amorphous Al55Zr15Hf15Sr15 oxide by ML-r2SCAN with HSE06's shift (remark: a learned potential made the glass; this method failed a lab check) -> estimated optical band gap Eg from the Tauc plot 5.64 eV
Ti2Mn2Ru (I4/mmm), (001) surface by an ML model of the study of adsorption in HSE06+D4 (starting from r2SCAN's structures) -> H* adsorption energy ΔE_ads (hybrid DFT, HSE06+D4) -0.91 eV
Ba2 Cr1 In1 O5 (Cmc2₁) by ML-r2SCAN+rVV10 -> bulk modulus B0 94 GPa
Ca2 Ni1 O6 W1 (Fm3̄m) by ML-r2SCAN+U -> estimated bandgap energy 3.33 eV
La4Sb3 (I-43d), (100) surface by ML-r2SCAN -> surface energy σ 0.86 J/m2
As1 Ge3 Nb3 O4 Pd1 (Pbam) by ML-HSE06 -> estimated bandgap energy 0.00 eV
Zr2AlSi2Ni4Au2 (P4) by ML-r2SCAN -> estimated bandgap energy 0.00 eV
CaSnO₃ (001) (Pnma) with a FePt (100) (P4/mmm) overlayer by ML-r2SCAN+rVV10 with HSE06 band edges (remark: this method failed a lab check) -> barrier height ΦBn 0.74 eV